These calculated values have been blurred a little, so none is exact

crystal	system	functional	remark	migration barrier (in all three dimensions) [eV]
BAs	In on the B site paired with a B vacancy in charge state -3, zinc-blende	approximate r2SCAN	The r2SCAN search in 216 sites also met a path whose top is at only about 3.4 eV	3.82